A fitted model's guesses for materials that may not exist

ML-r2SCAN+rVV10 run on interface between TiN(001) and Ta-terminated TaB2(0001) (remark: this method failed a lab check) finished: work of separation = 3.08 J/m²